Neural-network predictions for known or invented materials (not calculations).

With an ML model of a dielectric-dependent hybrid + spin-orbit coupling, we obtain for BaZrO3/LaAl0.5Sc0.5O3, pseudomorphic on SrHf0.5Sn0.5O3(001) (remark: this method failed a lab check) a conduction band discontinuity ΔE_c (positive if higher in LaAl0.5Sc0.5O3) of 1.31 eV. With an ML model of a dielectric-dependent hybrid + spin-orbit coupling, we obtain for SrHf0.75Sn0.25O3/PbHfO3, pseudomorphic on PbSnO3(001) (remark: this method failed a lab check) a conduction band discontinuity ΔE_c (positive if higher in PbHfO3) of -1.83 eV. Calculations on BiYO3/Sr0.5Pb0.5ZrO3, pseudomorphic on LaScO3(001) with an ML model of a dielectric-dependent hybrid + spin-orbit coupling (remark: this method failed a lab check) yield a conduction band discontinuity ΔE_c (positive if higher in Sr0.5Pb0.5ZrO3) of 0.42 eV. With an ML model of a dielectric-dependent hybrid + spin-orbit coupling, we obtain for PbZr0.75Sn0.25O3/PbHfO3, pseudomorphic on SrSnO3(001) (remark: this method failed a lab check) a conduction band discontinuity ΔE_c (positive if higher in PbHfO3) of 0.16 eV. With an ML model of a dielectric-dependent hybrid + spin-orbit coupling, we obtain for NaSbO3/CaHfO3 on SrTiO3(001) (remark: this method failed a lab check) a conduction band discontinuity ΔE_c (positive if higher in CaHfO3) of 3.86 eV. Calculations on LaAl0.5Lu0.5O3/BaTiO3, pseudomorphic on KNbO3(001) with an ML model of a dielectric-dependent hybrid + spin-orbit coupling (remark: this method failed a lab check) yield a conduction band discontinuity ΔE_c (positive if higher in BaTiO3) of -3.36 eV. With an ML model of a dielectric-dependent hybrid + spin-orbit coupling, we obtain for β-(Al0.625Ga0.375)2O3/β-Al1.25In0.25Ga0.5O3, pseudomorphic on β-Ga2O3(−201) (remark: this method failed a lab check) a conduction band discontinuity ΔE_c (positive if higher in β-Al1.25In0.25Ga0.5O3) of -0.24 eV. Calculations on La0.5Bi0.5ScO3/SrZrO3, pseudomorphic on SrTiO3(001) with an ML model of a dielectric-dependent hybrid + spin-orbit coupling (remark: this method failed a lab check) yield a conduction band discontinuity ΔE_c (positive if higher in SrZrO3) of 0.81 eV.